At the ML-r2SCAN with HSE06's shift level, amorphous Sb45Ti27Te23Se5 (remark: a learned potential made the glass; this method failed a lab check) shows an estimated Tauc optical gap of 1.04 eV. According to ML-r2SCAN with HSE06's shift, a-InGeAsSe (atomic ratio In:Ge:As:Se = 19:22:7:52) (remark: a learned potential made the glass; this method failed a lab check) has an estimated Tauc optical gap of 1.00 eV. At the ML-r2SCAN with HSE06's shift level, a-Zr–Si–Al–O (26.1 at.% Zr, 4.7 at.% Si, 3 at.% Al and 66.2 at.% O) (remark: a learned potential made the glass; this method failed a lab check) shows an estimated Tauc optical gap of 5.24 eV. At the ML-r2SCAN with HSE06's shift level, amorphous Sr33Se50Te17 (remark: a learned potential made the glass; this method failed a lab check) shows an estimated Tauc optical gap of 1.66 eV. According to ML-r2SCAN with HSE06's shift, a-Zn–Bi–O (36.4 at.% Zn, 10.9 at.% Bi and 52.7 at.% O) (remark: a learned potential made the glass; this method failed a lab check) has an estimated Tauc optical gap of 2.67 eV. At the ML-r2SCAN with HSE06's shift level, a-Si–Zr–B–O (19.4 at.% Si, 10.5 at.% Zr, 4.1 at.% B and 66 at.% O) (remark: a learned potential made the glass; this method failed a lab check) shows an estimated Tauc optical gap of 5.82 eV. According to ML-r2SCAN with HSE06's shift, a-Al–B–Si–O (24.1 at.% Al, 8.9 at.% B, 5.8 at.% Si and 61.2 at.% O) (remark: a learned potential made the glass; this method failed a lab check) has an estimated Tauc optical gap of 6.28 eV. At the ML-r2SCAN with HSE06's shift level, a-Ti–Ta–Ga–O (21.3 at.% Ti, 6.3 at.% Ta, 5.6 at.% Ga and 66.8 at.% O) (remark: a learned potential made the glass; this method failed a lab check) shows an estimated Tauc optical gap of 4.16 eV. According to ML-r2SCAN with HSE06's shift, a-Hf–Si–Zr–O (24.3 at.% Hf, 6.7 at.% Si, 2.3 at.% Zr and 66.7 at.% O) (remark: a learned potential made the glass; this method failed a lab check) has an estimated Tauc optical gap of 5.57 eV. According to ML-r2SCAN with HSE06's shift, a-Ta–Ti–P–O (19 at.% Ta, 8 at.% Ti, 2.7 at.% P and 70.3 at.% O) (remark: a learned potential made the glass; this method failed a lab check) has an estimated Tauc optical gap of 4.39 eV. At the ML-r2SCAN with HSE06's shift level, a-Y–La–Mg–O (23.7 at.% Y, 13.1 at.% La, 4.1 at.% Mg and 59.2 at.% O) (remark: a learned potential made the glass; this method failed a lab check) shows an estimated Tauc optical gap of 5.13 eV. At the ML-r2SCAN with HSE06's shift level, a-Zn–Si–Ba–O (26.2 at.% Zn, 11.1 at.% Si, 7.1 at.% Ba and 55.6 at.% O) (remark: a learned potential made the glass; this method failed a lab check) shows an estimated Tauc optical gap of 3.51 eV. According to ML-r2SCAN with HSE06's shift, amorphous La45Pb29Bi13Hf13 oxide (remark: a learned potential made the glass; this method failed a lab check) has an estimated Tauc optical gap of 3.04 eV. At the ML-r2SCAN with HSE06's shift level, a-Si–Sc–O–N (32.7 at.% Si, 7.7 at.% Sc, 25 at.% O and 34.6 at.% N) (remark: a learned potential made the glass; this method failed a lab check) shows an estimated Tauc optical gap of 4.39 eV. At the ML-r2SCAN with HSE06's shift level, a-SnGeTe (atomic ratio Sn:Ge:Te = 24:44:32) (remark: a learned potential made the glass; this method failed a lab check) shows an estimated Tauc optical gap of 0.27 eV. At the ML-r2SCAN with HSE06's shift level, a-PTeSe (atomic ratio P:Te:Se = 12:31:57) (remark: a learned potential made the glass; this method failed a lab check) shows an estimated Tauc optical gap of 0.92 eV. At the ML-r2SCAN with HSE06's shift level, a-La–Ti–Si–O (21.4 at.% La, 12.2 at.% Ti, 3.3 at.% Si and 63.1 at.% O) (remark: a learned potential made the glass; this method failed a lab check) shows an estimated Tauc optical gap of 4.69 eV. At the ML-r2SCAN with HSE06's shift level, a-La–Si–O (36.2 at.% La, 3.1 at.% Si and 60.6 at.% O) (remark: a learned potential made the glass; this method failed a lab check) shows an estimated Tauc optical gap of 5.00 eV. At the ML-r2SCAN with HSE06's shift level, a-TiBiSe (atomic ratio Ti:Bi:Se = 26:21:53) (remark: a learned potential made the glass; this method failed a lab check) shows an estimated Tauc optical gap of 1.60 eV. At the ML-r2SCAN with HSE06's shift level, a-InGeSe (atomic ratio In:Ge:Se = 6:43:51) (remark: a learned potential made the glass; this method failed a lab check) shows an estimated Tauc optical gap of 0.80 eV. According to ML-r2SCAN with HSE06's shift, a-SiTeSeS (atomic ratio Si:Te:Se:S = 15:7:3:75) (remark: a learned potential made the glass; this method failed a lab check) has an estimated Tauc optical gap of 1.80 eV. At the ML-r2SCAN with HSE06's shift level, a-Ta–Ga–Al–O (23.5 at.% Ta, 5.2 at.% Ga, 1.8 at.% Al and 69.4 at.% O) (remark: a learned potential made the glass; this method failed a lab check) shows an estimated Tauc optical gap of 4.76 eV. According to ML-r2SCAN with HSE06's shift, a-AlGeS (atomic ratio Al:Ge:S = 48:16:36) (remark: a learned potential made the glass; this method failed a lab check) has an estimated Tauc optical gap of 1.73 eV. At the ML-r2SCAN with HSE06's shift level, a-Nb–B–O (21.1 at.% Nb, 10.4 at.% B and 68.5 at.% O) (remark: a learned potential made the glass; this method failed a lab check) shows an estimated Tauc optical gap of 4.26 eV.